crystal & space group & functional & electron polaron stabilization energy [meV] \\
\hline
trigonal scandium tellurate & P321 & ML-r²SCAN & 195 \\
orthorhombic SnGe3Se8 & Ibam & ML-r2SCAN+rVV10 and r2SCAN & 17 \\